Values estimated by a neural network for possibly hypothetical materials

With ML-r2SCAN+rVV10, we obtain for KInAs (potassium indium arsenide) in C2/m an effective mass of electrons along the crystallographic c axis of 0.18 mₑ.
Calculations on H$_{2}$K$_{3}$NO$_{3}$Ti in P-1 with ML-DFT (r2SCAN) yield an effective mass of electrons along the crystallographic c axis of 0.7 mₑ.
Calculations on Cr$_{3}$Fe$_{6}$O$_{38}$Si$_{12}$Zn$_{3}$ in C2 with ML-r2SCAN+U yield an effective mass of electrons along the crystallographic c axis of 9 mₑ.
With ML-r2SCAN+U+rVV10, we obtain for (NH4)2Np(NH3)Br5 in Pnma an effective mass of electrons along the crystallographic c axis of 13 mₑ.
With ML-r2SCAN+U, we obtain for KCuF$_{4}$ (potassium copper fluoride) in Pnma an effective mass of electrons along the crystallographic c axis of 5 mₑ.
Calculations on AtOSm in R-3m with ML-r2SCAN+rVV10 yield an effective mass of electrons along the crystallographic c axis of 3 mₑ.
Calculations on AsNiO$_{6}$Sb in P-31c with ML-r2SCAN+U yield an effective mass of electrons along the crystallographic c axis of 0.4 mₑ.
Calculations on Na$_{4}$In$_{3}$GaO$_{8}$ (sodium indium gallium oxide) in R-3m with ML-DFT (r2SCAN) yield an effective mass of electrons along the crystallographic c axis of 0.3 mₑ.
With ML-r2SCAN+rVV10, we obtain for Mg2Al2S5 in P-3m1 an effective mass of electrons along the crystallographic c axis of 1.3 mₑ.
Calculations on Ge$_{2}$O$_{5}$Ra$_{5}$Sn$_{3}$Te$_{5}$ in Pnma with ML-r2SCAN+rVV10 yield an effective mass of electrons along the crystallographic c axis of 1.4 mₑ.
Calculations on Br$_{6}$Na$_{2}$RbSb in R3 with ML-r2SCAN+rVV10 yield an effective mass of electrons along the crystallographic c axis of 2.6 mₑ.
Calculations on Cu$_{2}$BeSnS$_{4}$ (copper beryllium tin sulfide) in I-42m with ML-r2SCAN+rVV10 yield an effective mass of electrons along the crystallographic c axis of 0.26 mₑ.
Calculations on C$_{3}$Cl$_{4}$F$_{2}$Gd$_{6}$ in Pm with ML-r2SCAN+rVV10 yield an effective mass of electrons along the crystallographic c axis of 1.5 mₑ.
Calculations on NaCdVO$_{4}$ (sodium cadmium vanadium oxide) in I-4 with ML-DFT (r2SCAN) yield an effective mass of electrons along the crystallographic c axis of 2.1 mₑ.
With ML-DFT (r2SCAN), we obtain for CaRh2TeS6 in R3 an effective mass of electrons along the crystallographic c axis of 1.0 mₑ.
Calculations on Ba$_{3}$O$_{2}$Se in Immm with ML-DFT (r2SCAN) yield an effective mass of electrons along the crystallographic c axis of 0.6 mₑ.